Machine-learning estimates, not calculations

| Compound | Symmetry | System | Functional | Result |
|---|---|---|---|---|
| gallium monoarsenide (GaAs) | - | carbon in an interstitial position next to cobalt in an interstitial position | ML-estimated HSE06 | binding energy Eb (positive means attraction) for (Cᵢ–Coᵢ) (q = +1) formed from Cᵢ (q = 0) + Coᵢ (q = +1) 0.57 eV |
| bixbyite diindium trioxide | Ia-3 | fluorine in an interstitial position next to nickel in an interstitial position | ML-predicted HSE06 | binding energy Eb (positive means attraction) for (Fᵢ–Niᵢ) (q = +1) formed from Fᵢ (q = -1) + Niᵢ (q = +2) 0.99 eV |
| elemental silicon (Si) | - | beryllium in an interstitial position next to nickel in an interstitial position | ML-HSE06 | binding energy Eb (positive means attraction) for (Beᵢ–Niᵢ) (q = +2) formed from Beᵢ (q = +2) + Niᵢ (q = 0) 0.14 eV |
| zinc-blende Si₀.₅Ge₀.₅ | - | phosphorus at the silicon position next to lithium in an interstitial position, an ordered alloy | ML-predicted HSE06 | binding energy Eb (positive means attraction) for neutral pair from neutral constituents 0.15 eV |